{"formula": "phosphorene monolayer/arsenic(01-12) interface", "xc": "ML-r²SCAN+rVV10 with HSE06 band edges", "remark": "this method failed a lab check", "Ec − EF at the interface [eV]": 0.61}
{"formula": "Zn5In2S8", "sg": "P-31c", "xc": "ML-HSE06", "estimated band gap Eg [eV]": 1.90}
{"formula": "O3Sr5", "sg": "Pmmn, No. 59", "xc": "ML-r2SCAN", "estimated band gap Eg [eV]": 0.00}
{"formula": "Ca2O8Si3", "sg": "P4_332, No. 212", "case": "interstitial Ca diffusion, ion charge: 2, path: the easiest", "xc": "ML-HSE06 on a learned potential's paths", "migration barrier [eV]": 1.87}